{"compound": "CaTiAl4", "space_group": "P4/nmm", "system": "(001) surface", "method": "ML-r²SCAN", "γ_surf [J/m^2]": 0.69}